Approximate values from a learned model for materials that may not exist.

[ML-HSE06] Al4Tl4Si2Te7Se in P-1: estimated E_gap = 1.71 eV
[ML-HSE06] Tl2CoF6 in C2/m: estimated E_gap = 1.35 eV
[ML-HSE06] TlFe2CrTe3 in P2_1/m: estimated E_gap = 0.08 eV
[ML-DD-r²SCANH with spin-orbit coupling] CuGe2BS4 in I-42m: estimated E_gap = 1.32 eV
[ML-HSE06] Ca4(Mo4O13)(MoO4)(Mo2O7) in P-1: estimated E_gap = 1.52 eV
[ML-HSE06] MgCd2Se3 in Cc: estimated E_gap = 2.19 eV
[ML-HSE06] C7H13Cl2N3OPt in P-1: estimated E_gap = 4.15 eV
[ML-HSE06] CsKAl6O4N4 in C222: estimated E_gap = 4.61 eV